* GaPtPa(100) surface (F-43m, cubic): ML-DFT (r2SCAN) work function 3.78 eV